Estimated by a model fitted to DFT

Q: What does ML-estimated r2SCAN+rVV10 give for rhombohedral Ti5Al2C3 (0001) deposited on cubic PtSn2 (111)?
A: The work of separation is 2.8 J/m2.

Task: estimate the ML-estimated r2SCAN+rVV10 result for tetragonal W5Si3 (110) deposited on cubic YZn (110).
Answer: work of separation 3.3 J/m2

Task: estimate the ML-estimated r2SCAN+rVV10 result for cubic ZrRu (110) deposited on hexagonal ZnO (11-20) (remark: this method failed a lab check: work of separation).
Answer: work of separation 2.8 J/m2

Q: What does ML-estimated r2SCAN+rVV10 give for rhombohedral RbTmO2 (0001) deposited on tetragonal BaCu2O2 (100)?
A: The work of separation is 0.5 J/m2.

Task: estimate the ML-estimated r2SCAN+rVV10 result for trigonal SiTe2 (0001) deposited on rhombohedral B13C2 (0001).
Answer: work of separation 1.5 J/m2

Task: estimate the ML-estimated r2SCAN+rVV10 result for P4/mmm CuAu(110) on P4/mbm Ta3B2(111).
Answer: work of separation 3.8 J/m2

Q: What does ML-estimated r2SCAN+rVV10 give for P4/mmm TiAl(110) on Fd-3m HfW2(100)?
A: The work of separation is 4.3 J/m2.

Q: What does ML-estimated r2SCAN+rVV10 give for orthorhombic Sc2S3 (001) deposited on orthorhombic Rb2PtS2 (001)?
A: The work of separation is 0.4 J/m2.

Q: What does ML-estimated r2SCAN+rVV10 give for tetragonal TiAl (110) deposited on cubic YRh2 (100)?
A: The work of separation is 3.7 J/m2.

Q: What does ML-estimated r2SCAN+rVV10 give for cubic V3Sb (100) deposited on tetragonal In (110)?
A: The work of separation is 2.3 J/m2.

Q: What does ML-estimated r2SCAN+rVV10 give for V (110) on a TiSi-terminated Ti5Si3 (10−11) (Mn5Si3 structure) substrate (remark: this method has passed no lab check, and failed one on pairs that react)?
A: The work of separation is 3.9 J/m2.

Task: estimate the ML-estimated r2SCAN+rVV10 result for I-42d CdSnP2(101) on P42/mnm TiO2(110).
Answer: work of separation 0.6 J/m2

Task: estimate the ML-estimated r2SCAN+rVV10 result for P63/mmc Ti2AlN(0001) on P63/m Nb3Te4(10-10).
Answer: work of separation 2.3 J/m2

Q: What does ML-estimated r2SCAN+rVV10 give for tetragonal BaNb4O6 (001) deposited on tetragonal Ta2Se (001)?
A: The work of separation is 0.7 J/m2.

Q: What does ML-estimated r2SCAN+rVV10 give for Fm-3m ThP(100) on Pnma PtSi(100)?
A: The work of separation is 2.1 J/m2.

Q: What does ML-estimated r2SCAN+rVV10 give for In (101) on a GaN (11−20) (wurtzite structure) substrate (remark: this method failed its lab check)?
A: The work of separation is 1.2 J/m2.